# Output of a DFT surrogate (not calculations)

ML-r2SCANh gives NaGaTe2 [I-42d] an ε_inf of 5.77. ML-DFT (r2SCAN) predicts that tetragonal Si₈Ni₃Ir₂Rh₃ [#115] has a K_0 of 212 GPa. ML-r2SCAN+rVV10 gives amorphous B₄₃Te₃₃S₂₄ (remark: a learned potential made the glass) a density of 4.02 g/cm3. an ML model of a learned potential predicts that amorphous Te₅₇Ge₂₇Sb₈As₈ has a density of 5.45 g/cm3. ML-DFT (PBEsol) gives a (210) slab of tetragonal Y₅B₆As₉C [#127] a surface energy γ of 0.90 J/m². ML-DFT (r2SCAN) predicts that a (103) slab of tetragonal GaCo₂Mg [#123] has a surface energy γ of 1.54 J/m². an ML model of a dielectric-dependent hybrid + spin-orbit coupling predicts that the AgTaₓNb₁₋ₓO₃ (x = 0.75)–PbZrO₃ heterointerface, coherently strained to (001)-oriented SrTiO₃ (remark: this method failed a lab check) has a CBO (second layer − the first layer) of 0.57 eV. ML-DFT (r2SCAN) predicts that orthorhombic Zn₂AlSc₃ [#71] has a K_0 of 80 GPa. ML-DFT (r2SCAN) gives amorphous Se₅₆Te₂₇Al₁₇ (remark: a learned potential made the glass) a static relative permittivity of 17.3. ML-DFT (r2SCAN) gives cubic TcMoBa₂O₆ [#225] a m_h* of 1.67 m0. ML-r2SCAN+rVV10 gives amorphous Si₀.₇₂Hf₀.₂₃Sr₀.₀₅O₁.₄₂N₀.₃₅ (remark: a learned potential made the glass) a Young's modulus E of 99 GPa. ML-r2SCAN+rVV10 predicts that the (0001) surface of CsHf2Te3Se [R-3m] has a work function φ of 1.40 eV. ML-DFT (r2SCAN) gives cubic Ag₂LiGe [#225] a K_0 of 76 GPa. ML-r2SCAN+rVV10 predicts that amorphous Ni51Ti49 oxide (remark: a learned potential made the glass) has a density of 4.65 g/cm3. ML-DFT (r2SCAN) predicts that a (20-1) slab of monoclinic Lu₂O₃ [#12] (from the bulk band edges) has an IP of 6.69 eV. ML-r2SCAN, quasi-harmonic to first order gives SrLaC4 [P4/mmm] a r2SCAN-calculated average linear thermal expansivity at T = 300 K of 11.5 ppm/°C. ML-r2SCAN with HSE06's shift gives amorphous Nb₂O₅/WO₃-doped TiO₂ (14.3 mol% Nb₂O₅ and 6.9 mol% WO₃) (remark: a learned potential made the glass; this method failed a lab check) a predicted E_g (Tauc) of 4.01 eV. ML-DFT (r2SCAN) gives the (10-11) surface of Y2Pd3Li8Al6 [R-3m] a surface energy γ of 1.00 J/m². ML-DFT (r2SCAN) predicts that an AuPb gate on HfSiO₄ (remark: a learned potential made the glass) has a work of separation W_sep without relaxation of 0.21 J/m². ML-r2SCAN+rVV10 gives monoclinic TeI₃ [#12] a m_h* of 1.10 m0. ML-r2SCAN+rVV10 with HSE06 band edges predicts that Al replacing Ge (Al_Ge) in inverse perovskite Sr₃GeO [#62] (remark: further charges may be stable) has an ε(0/1-) − E_v of 0.24 eV. ML-DFT (r2SCAN) gives Ba/InGaP₂ (001) an interface energy E_int of -2.19 J/m². ML-DFT (r2SCAN) gives triclinic Sn₄Ac₂Se₅S₇ [#2] a static relative permittivity of 14.9. ML-DFT (r2SCAN) predicts that rhombohedral LiTi₂As₃O₁₂ [#167] (remark: without LO-TO splitting) has a highest phonon wavenumber at q = 0 (without LO–TO splitting) of 1002 1/cm.